Learned estimates of DFT results for possibly hypothetical materials (not simulated directly).

a (001)-oriented CdSn2F6 surface in No. 2 was studied in ML-r²SCAN+rVV10, where its ionization energy equals 6.16 eV.

The (110) surface of Ni2ZnGeS4 in Pmn21 was studied in ML-DFT (r2SCAN), where its ionization energy equals 5.18 eV.

a (001)-oriented KZr4O4(AsO4)3 surface in No. 111 was studied in ML-DFT (r2SCAN), where its ionization energy equals 5.88 eV.

a (010)-oriented AgBTe2 surface in No. 26 was studied in ML-DFT (r2SCAN), where its ionization energy equals 4.66 eV.

Within ML-r²SCAN+rVV10, a (10-1)-oriented ZnCuO4 surface in No. 15 is found to have an ionization energy of 6.47 eV.

Within ML-DFT (r2SCAN), a (11-20)-oriented ordered CdTe0.8Se0.2 surface in No. 160 is found to have an ionization energy of 5.63 eV.

Within ML-DFT (r2SCAN), a (110)-oriented SmInSeS2 surface in No. 33 (remark: 4f levels left out) is found to have an ionization energy of 6.05 eV.

Within ML-DFT (r2SCAN), a (001)-oriented AuGaSiO5 surface in No. 10 is found to have an ionization energy of 7.71 eV.

a (0001)-oriented Ir2Ge3S3 surface in No. 148 was studied in ML-r²SCAN+rVV10, where its ionization energy equals 5.37 eV.

a (010)-oriented NaGe2P3 surface in No. 9 was studied in ML-DFT (r2SCAN), where its ionization energy equals 4.75 eV.

Within ML-DFT (r2SCAN), a (131)-oriented BaZrTeO6 surface in No. 2 is found to have an ionization energy of 6.49 eV.

a (112)-oriented Li3Al4I3Cl12 surface in No. 82 was studied in ML-r²SCAN+rVV10, where its ionization energy equals 6.85 eV.

Within ML-r²SCAN+rVV10, a (131)-oriented NaNi3O8 surface in No. 12 is found to have an ionization energy of 6.28 eV.

a (010)-oriented K4SiS4 surface in No. 15 was studied in ML-DFT (r2SCAN), where its ionization energy equals 3.56 eV.

The (0001) surface of Al6WO12 in R-3 was studied in ML-DFT (r2SCAN), where its ionization energy equals 7.45 eV.

Within ML-DFT (r2SCAN), the (041) surface of SnYKS3 in Cmcm is found to have an ionization energy of 4.45 eV.

Within ML-r²SCAN+rVV10, a (010)-oriented SrSnO2 surface in No. 29 is found to have an ionization energy of 5.26 eV.

Within ML-r²SCAN+rVV10, a (100)-oriented LiGa(NH2)4 surface in No. 4 is found to have an ionization energy of 4.85 eV.

Within ML-r²SCAN+rVV10, a (10-10)-oriented Te3O9 surface in No. 145 is found to have an ionization energy of 8.41 eV.

The (110) surface of CsAlTe2 in I4/mcm was studied in ML-r²SCAN+rVV10, where its ionization energy equals 3.16 eV.

a (010)-oriented NaLa3In2Se8 surface in No. 36 was studied in ML-DFT (r2SCAN), where its ionization energy equals 5.41 eV.

Within ML-DFT (r2SCAN), the (01-2) surface of Ti3Cd2SiO10 in P1 is found to have an ionization energy of 6.97 eV.

The (001) surface of RbNaMgInSbTe6 in P-1 was studied in ML-DFT (r2SCAN), where its ionization energy equals 4.26 eV.

a (101)-oriented tetragonal MnV2O4 surface in No. 141 was studied in ML-DFT (r2SCAN), where its ionization energy equals 3.21 eV.